Machine-learning estimates, not calculations

{"compound": "I4/mcm Ta2Ni(110) on P63/mmc Os(10-11)", "method": "estimated r²SCAN+rVV10", "interface separation energy [J/m²]": 6.6}
{"compound": "GaGeTe(0001) [R-3m] on top of SiO2(001) [P41212]", "method": "estimated r²SCAN+rVV10", "interface separation energy [J/m²]": 0.6}
{"compound": "P63/mmc Na3As(0001) on Pnnm FeAs2(010)", "method": "estimated r²SCAN+rVV10", "interface separation energy [J/m²]": 0.6}
{"compound": "BaMoO3(100) [Pm-3m] on top of TaIr3(100) [Pm-3m]", "method": "estimated r²SCAN+rVV10", "interface separation energy [J/m²]": 3.8}
{"compound": "Rh(100) [Fm-3m] on top of CrB4(101) [Pnnm]", "method": "estimated r²SCAN+rVV10", "interface separation energy [J/m²]": 4.8}
{"compound": "Ir(110) [Fm-3m] on top of InGaAs2(112) [P-4m2] [zincblende (110)]", "method": "estimated r²SCAN+rVV10", "remark": "this method failed a lab check: work of separation", "interface separation energy [J/m²]": 3.2}
{"compound": "PtTe(0001) [R-3m] on top of Pt2Ge3(001) [Pnma]", "method": "estimated r²SCAN+rVV10", "interface separation energy [J/m²]": 0.9}
{"compound": "Fm-3m ZrB12(110) on P63/mcm Ti5Si3(10-10)", "method": "estimated r²SCAN+rVV10", "interface separation energy [J/m²]": 5.3}
{"compound": "Fm-3m NdTe(100) on Fm-3m CdO(100)", "method": "estimated r²SCAN+rVV10", "remark": "this method failed a lab check: work of separation", "interface separation energy [J/m²]": 1.5}
{"compound": "Pd(111) on N-ended Ta2N(−12−11) (ε-Fe2N structure)", "method": "estimated r²SCAN+rVV10", "remark": "this method has passed no lab check, and failed one on pairs that react", "work of interfacial separation per unit area [J/m²]": 3.9}
{"compound": "Pd3S(001) [Cmcm] on top of Nb3Te4(10-10) [P63/m]", "method": "estimated r²SCAN+rVV10", "interface separation energy [J/m²]": 1.9}
{"compound": "P4132 Nb3Al2C(100) on I4/mmm Ba4As2O(001)", "method": "estimated r²SCAN+rVV10", "remark": "this method failed a lab check: work of separation", "interface separation energy [J/m²]": 1.9}
{"compound": "Pd4Se(001) [P-421c] on top of Cu(111) [Fm-3m]", "method": "estimated r²SCAN+rVV10", "interface separation energy [J/m²]": 3.3}
{"compound": "NiAs(10-10) [P63/mmc] on top of Sr3SnO(100) [Pm-3m]", "method": "estimated r²SCAN+rVV10", "interface separation energy [J/m²]": 1.8}
{"compound": "TiB2(0001) [P6/mmm] on top of Pb(111) [Fm-3m]", "method": "estimated r²SCAN+rVV10", "interface separation energy [J/m²]": 2.8}
{"compound": "FeRh(100) [Pm-3m] on top of CoGa(110) [Pm-3m]", "method": "estimated r²SCAN+rVV10", "interface separation energy [J/m²]": 4}
{"compound": "P4/mbm Mo3B2(201) on Fm-3m VH2(110)", "method": "estimated r²SCAN+rVV10", "interface separation energy [J/m²]": 3.7}
{"compound": "YPO4(100) [I41/amd] on top of TaVO5(010) [Pnma]", "method": "estimated r²SCAN+rVV10", "interface separation energy [J/m²]": 0.9}
{"compound": "I4/mcm Cr5B3(101) on P-4m2 Si3Ge(110) [diamond structure (100)]", "method": "estimated r²SCAN+rVV10", "remark": "this method failed a lab check: work of separation", "interface separation energy [J/m²]": 3.9}
{"compound": "I4/mmm TiAl3(112) on C2/m CoGe(100)", "method": "estimated r²SCAN+rVV10", "interface separation energy [J/m²]": 3.1}
{"compound": "Gd2BiO2(001) [I4/mmm] on top of Fe4N(111) [Pm-3m]", "method": "estimated r²SCAN+rVV10", "interface separation energy [J/m²]": 3.1}
{"compound": "PtSi(011) [Pnma] on top of LaZn5(10-10) [P6/mmm]", "method": "estimated r²SCAN+rVV10", "interface separation energy [J/m²]": 2.9}
{"compound": "WP2(021) [Cmc21] on top of NbGa3(101) [I4/mmm]", "method": "estimated r²SCAN+rVV10", "interface separation energy [J/m²]": 2.2}
{"compound": "R-3m RbHoS2(10-14) on I4/mmm Th2N2Te(103)", "method": "estimated r²SCAN+rVV10", "interface separation energy [J/m²]": 1}